A fitted model's guesses for real and hypothetical materials (not first-principles results):

Q: What does ML-HSE06 give for KSbOF4 (Pnma, orthorhombic)?
A: The electronic dipole polarizability is 7.0 Å³ per formula unit.

Task: estimate the ML-r2SCAN result for TlLuS2 (R-3m).
Answer: electronic dipole polarizability 15.7 Å³ per formula unit

Task: estimate the ML-HSE06 result for KMgIn5Te9 (C2/m, monoclinic).
Answer: electronic dipole polarizability 85 Å³ per formula unit

Task: estimate the ML-HSE06 result for InZr3N5 (Pm, monoclinic).
Answer: electronic dipole polarizability 20.1 Å³ per formula unit